crystal; space group; case; method; remark; result
BaO₄W-II; -; O-site Cl; ML-r2SCAN with HSE06 band edges; further charges may be stable; (0/+1) level relative to the valence band maximum 3.77 eV
Sr2(O2)F2; C2/m; -; ML-r2SCAN+rVV10; -; hole effective mass mp* 4.8 m_0
melt-quenched amorphous Si-Sn-O-N (cation ratio Si:Sn = 74:26, N/(N+O) = 0.58); -; -; ML-r2SCAN with HSE06's shift; "a learned potential made the glass; this method failed a lab check"; predicted Eg (Tauc) 3.55 eV
amorphous SiO₂/HfO₂ with a mixed-oxide dipole layer (50% In, 50% U); -; -; ML-DFT (r2SCAN); "a learned potential made the glass; this method failed a lab check; the HfO2 is largely crystalline"; shift in threshold voltage -0.130 V
Ba₂O₇SrTi₂; P4/nmm; -; ML-hybrid DFT (HSE06); -; predicted band gap 3.38 eV
N₂Ti₄Zn; R3̄m; (011̄5) face; ML-r2SCAN+rVV10; -; vacuum work function 3.82 eV
AlC₂Cr₄Si; P6̄m2; -; ML-hybrid DFT (HSE06); -; predicted band gap 0.00 eV
Fm-3m Au(111) on P-3m1 CaO2H2(0001); -; -; ML-r2SCAN+rVV10 with HSE06 band edges; this method failed a lab check; electron barrier height 4.75 eV
tetragonal TiAlN₂(001) [rock salt (100)] on rhombohedral GaGeTe(0001); -; -; ML-r2SCAN+rVV10 with HSE06 band edges; this method failed a lab check; electron barrier height 0.19 eV
ML Sb₂Te₃/Pd(110) interface; -; -; ML-r2SCAN+rVV10; -; unrelaxed work of separation W_sep 2.59 J/m²
film of hexagonal NbN(101̄0) on orthorhombic PtO₂(110); -; -; ML-r2SCAN+rVV10; this method failed a lab check; separation work 1.52 J/m²
Sr3In2; R-3; -; ML-DFT (r2SCAN); -; enthalpy of formation -0.46 eV atom⁻¹
Cs₂F₆NaRu; Fm3̄m; -; ML-r2SCAN+rVV10; -; hole effective mass mp* 24.8 m_0
Ag₈Hg₄La₃Mg₉Rh₁₀; P1; -; ML-DFT (r2SCAN); -; plasma energy 2.90 eV
melt-quenched amorphous SnInZrZnOx (Sn:In:Zr:Zn = 67:14:13:6); -; -; ML-r2SCAN+rVV10; a learned potential made the glass; E 126 GPa
Cr₂O₈PaSc; I4̄; -; ML-DFT (r2SCAN); -; hole effective mass mp* 4.1 m_0
La2Sc2CBi2; I4/mmm; -; ML-DFT (r2SCAN); -; average linear thermal expansion coefficient at 300 K 10.6 10⁻⁶/K
cubic TiNiSn(110) deposited on cubic InP(100); -; -; ML-r2SCAN+rVV10 with HSE06 band edges; -; hole barrier from TiNiSn into InP 0.52 eV
C₁₉Hf₂₆N₁₃Nb₂W₄; I4̄m2; -; ML-DFT (r2SCAN); -; bulk elastic modulus 277 GPa
Ni3InGe2; P6/mmm; -; ML-DFT (r2SCAN); -; G-modulus 68 GPa
Cr₂MoO₉Sr₃; C2/m; -; ML-r2SCAN+U and HSE06; -; static dielectric constant ε0 25.2
Ag₂CuMgO₇Si; C2/m; -; ML-hybrid DFT (HSE06); -; predicted band gap 1.48 eV
AlCa₂O₆Ta; Fm3̄m; -; ML-r2SCANh; without LO-TO splitting; maximum zone-center phonon frequency (no LO-TO splitting) 912 cm^-1
interface between RuAl(110) and KBr(001) (rock salt structure); -; -; ML-r2SCAN+rVV10 with HSE06 band edges; -; electron barrier height 2.13 eV
LaRu2 on InAs(110); -; -; ML-DFT (r2SCAN); -; interfacial energy σ -1.33 J/m²
film of cubic Ir(100) on tetragonal BaO₂(001); -; -; ML-r2SCAN+rVV10; this method failed a lab check; separation work 1.82 J/m²
BiO₂; Fm3̄m; -; ML-DFT (r2SCAN); -; ρ(300 K) 53 μΩ cm
Al₃F₁₆Ga₃RbTl; I4̄2d; -; ML-r2SCAN+rVV10; -; hole effective mass mp* 9.9 m_0
tetragonal TiH₂(112) on cubic LiF(100); -; -; ML-r2SCAN+rVV10 with HSE06 band edges; this method failed a lab check; electron barrier height 4.52 eV
Bi4Se3; Pnnm; -; ML-r2SCAN+rVV10; -; G-modulus 13.5 GPa
BSn₃V₅; P6₃/mcm; -; ML-DFT (r2SCAN); -; ρ(300 K) 89 μΩ cm
AlₓGa₁₋ₓN (x = 0.5)/In₀.₁₈₇₅Al₀.₃₁₂₅Ga₀.₅N heterojunction, strained to GaN (0001); -; -; ML-HSE06 + spin-orbit coupling; this method failed a lab check; hole barrier from Al₀.₅Ga₀.₅N into In₀.₁₈₇₅Al₀.₃₁₂₅Ga₀.₅N -0.31 eV